According to ML-HSE06 with spin–orbit coupling, the InAs₁₋ₓPₓ (x = 0.75)/InₓGa₁₋ₓSb (x = 0.1875) heterojunction on GaAs(001) (remark: this method failed a lab check) has a band offset CBM(second layer) − CBM(first layer) of 0.30 eV.
According to ML-r2SCAN+rVV10, a β′-TaRu(110)/tetragonal ZrSiSe(001) stack (remark: this method failed a lab check) has an ideal work of separation of 1.96 J/m^2.
At the ML-r2SCAN+rVV10 level, the CuZn(110)/MoB(110) interface (remark: this method failed a lab check) shows an ideal work of separation of 3.11 J/m^2.
At the ML-DFT-HSE06 level, PuOCl₂ (space group Immm) shows a predicted bandgap of 2.13 eV.
At the ML-DFT-r2SCAN level, Ca2Ni2Ir3B4 (space group Fmmm) shows a shear modulus of elasticity of 100 GPa.
According to ML-r2SCAN+rVV10 with HSE06 band edges, Li on Sr's site in Sr5As2S2 (space group Pmc21) (remark: further charges may be stable) has a (0/-) charge transition level above the VBM of 0.28 eV.
According to ML-DFT-r2SCAN, P₄Pd₃Ru₃ (space group C2) has a shear modulus of elasticity of 59 GPa.
According to ML-DFT-r2SCAN, the (130) SrRh₂Pt₃ surface (space group Cmcm) has a γ_surf of 1.58 J/m^2.